# Properties predicted by machine learning for real and hypothetical materials

the YPtSb(110) [F-43m]/BaCl2(100) [Pnma] interface was studied in ML-r2SCAN+rVV10 (remark: this method failed a lab check), where its work of separation equals 0.74 J/m2.